RbCdClF2 in P4mm
functional: ML-PBEsol+U
total IR intensity: 833 km/mol